Rough figures, taken from calculations and perturbed at random

{"compound": "ZnTe", "system": "Be_Zn + V_Zn complex in charge state -2, zinc-blende", "method": "approximate r2SCAN", "migration energy (in all three dimensions) [eV]": 1.05}